Rough figures, taken from calculations and perturbed at random.

The approximate HSE06 prediction for the (0/1+) CTL above the VBM of Hᵢ-Fᵢ in quartz (SiO₂) (P3₂21, no. 154) is 0.15 eV.
Modelling tetragonal Sr₃SiO₅(101) covered by cubic ZrO₂(111) with approximate r2SCAN+rVV10 with HSE06 band edges, one finds that the VBM of ZrO₂ relative to Sr₃SiO₅ is -0.32 eV.
The approximate dielectric-dependent hybrid + spin-orbit coupling number for the CBM of β-Al₁.₅Ga₀.₅O₃ relative to β-Al₀.₂₅Ga₁.₇₅O₃ of a β-(AlₓGa₁₋ₓ)₂O₃ (x = 0.125)/β-(AlₓGa₁₋ₓ)₂O₃ (x = 0.75) heterostructure grown on β-Al₁.₂₅Ga₀.₇₅O₃(2̄01) is about 1.2 eV.
In approximate r²SCAN, the solute segregation energy ΔE_seg referenced to a bulk-like site in Ge associated with substitutional Se on the Ge site at the GaAs/Ge(001) interface (at a coverage of 1.55 × 10¹⁴ atoms cm⁻²) is -0.3 eV.
Evaluating the VBM of HfNBr relative to CF for a CF/HfNBr heterobilayer (remark: this method failed a lab check: barrier for holes) with approximate r2SCAN+rVV10 with HSE06 band edges gives 2.42 eV.
Density functional theory with approximate r²SCAN puts the (2−/1−) CTL above the VBM for Ta_Hf-Ca_Hf in monoclinic HfO₂ at 3.92 eV.
Next is P_Si-O_C in β-SiC, where approximate HSE06 puts the E_bind ((O_C-P_Si)[3+] from O_C[2+] + P_Si[1+], > 0 is attractive) at about -1.85 eV.
Result for Nb₃Au₂/CdZnTe₂(001) (remark: this method failed its lab check), approximate r2SCAN with HSE06 band edges level, electron barrier height: about 0.68 eV.
Using approximate HSE06, we find that the E_bind (neutral defects, > 0 is attractive) for V_Si-B_Si in c-Si is about 0.85 eV.
Turning to vacancy-assisted diffusion of substitutional S on O sites in zircon-type ZrSiO₄ (neutral) (remark: At the highest saddle the closed shell isn't the lowest electronic state), the approximate HSE06 Em (3D) amounts to about 4.0 eV.
Approximate r²SCAN puts the ideal work of separation with unrelaxed surfaces for a film of crystalline HfMoC₂ on Al₂O₃, with 2 interfacial O atoms per nm² (remark: a learned potential made the glass) at about 3.16 J m-2.
For reference, the approximate HSE06 E_bind (neutral defects, > 0 is attractive) for Au on Si's site next to P on Si's site in diamond cubic Si (Fd-3m) is 1.32 eV.
The table lists the approximate r2SCAN+rVV10 with HSE06 band edges VBM of BN relative to GeTe for cubic GeTe(100) covered by hexagonal BN(0001) as -2.79 eV.
Approximate HSE06 predicts the solute segregation energy ΔE_seg referenced to a bulk-like site in Si for the fluorine interstitial defect at the interface formed by Si₀.₅Ge₀.₅ on the (110) face of silicon (at a coverage of 1.19 × 10¹⁴ atoms cm⁻²) (remark: the alloy is an ordered stand-in) to be -0.05 eV.
In approximate r2SCAN+rVV10, the W_sep associated with a cubic AuZn(110)/tetragonal AgGaTe₂(110) junction (remark: this method failed a lab check: work of separation) is about 1.08 J m-2.
